Output of a DFT surrogate for real and hypothetical materials.

crystal & space group & case & method & remark & result \\
\hline
Y$_3$Lu$_2$InS$_2$O & P4/nmm, No. 129 & - & ML-r2SCAN+rVV10 & - & rms band velocity at the Fermi level 4.23 ×10⁵ m/s \\
Ba7Ti(BO3)6 & R-3 & interstitial O, in the growth that favours it most & ML-r2SCAN with HSE06 band edges & further charges may be stable & defect formation energy of the +1 charge state for E$_F$ at the valence band edge 1.22 eV \\
Hf$_3$Nb$_2$Sn$_3$ & P6$_3$/mcm, No. 193 & - & ML-r²SCAN & - & density 10.7 g/cm³ \\
a-Hf$_{77}$Zr$_{15}$Sr$_8$ & - & - & ML-r²SCAN & a learned potential made the glass & average nearest-neighbor bond length 3.200 Å \\
BaAl$_2$Cr$_2$O$_7$ & C222, No. 21 & - & ML-HSE06 & - & optical birefringence 0.049 \\
Y3AlGeS7 & P63 & at 300 K & ML-r²SCAN & - & heat-capacity-weighted anharmonic phonon linewidth as a percentage of frequency 2.73 \\
cubic boron arsenide (111)B on top of rhombohedral NaTlO$_2$ (10-14) & - & - & ML-r2SCAN+rVV10 with HSE06 band edges & - & conduction band step from the substrate to the film 2.07 eV \\
La$_3$Sc$_3$V$_3$CS$_8$ & P6$_3$/mmc, No. 194 & - & ML-r²SCAN & - & ε$_2$^inter(5 eV) 7.07 \\